formula  symmetry  system  functional  workfunction [eV]
VZrGe2 (112) surface  P4/nmm  -  ML-DFT (r2SCAN)  4.24
Mo4Ga (107) surface  I4/mmm  -  ML-DFT (r2SCAN)  4.52
ZnAu (210) surface  P213  -  ML-DFT (r2SCAN)  4.63
Ru2HfP  Fm-3m  (111) surface  ML-DFT (r2SCAN)  4.78